Surrogate-model predictions

With surrogate HSE06, we obtain for the complex formed by Na on the Ga site and interstitial N (Na_Ga–N_i) in wurtzite GaN (P63mc) a binding energy E_b (neutral defects, positive if bound) of 3.63 eV.

Calculations on S migration by the vacancy mechanism in SiC (P63mc) (4H, on C's site, paired with a vacancy of C, charge +2) with ML-estimated r²SCAN yield a migration barrier of 4.55 eV.

Calculations on the complex formed by C on the Si site and Li at an interstitial site (C_Si–Li_i) in low quartz (SiO2) with ML-predicted HSE06 (remark: shallow levels aren't counted) yield an E_c − ε(0/−) of 1.96 eV.

With ML-HSE06, we obtain for interstitial Al diffusion in ZrO2 (P42/nmc) (tetragonal, +1 charge state) a migration barrier of 1.78 eV.

With estimated HSE06, we obtain for a N antisite on the B site adjacent to substitutional Zn on the B site in h-boron nitride (P6₃/mmc) (remark: shallow levels aren't counted) an ε(+/0) − E_v of 1.55 eV.

Calculations on the complex formed by W on the Hf site and H at an interstitial site (W_Hf–H_i) in HfO2 (Pca21) with surrogate HSE06 (remark: shallow levels aren't counted) yield an ε(+/0) − E_v of 3.82 eV.

With ML-estimated HSE06, we obtain for B on C's site next to interstitial Cu in C (Fd-3m) a binding energy E_b ((B_C–Cu_i) (q = 0) from B_C (q = -1) + Cu_i (q = +1), positive if bound) of 1.64 eV.

With surrogate HSE06, we obtain for the complex formed by F on the O site and Mg on the Be site (F_O–Mg_Be) in wurtzite BeO (P63mc) (remark: shallow levels aren't counted) an ε(+/−) − E_v of 7.19 eV.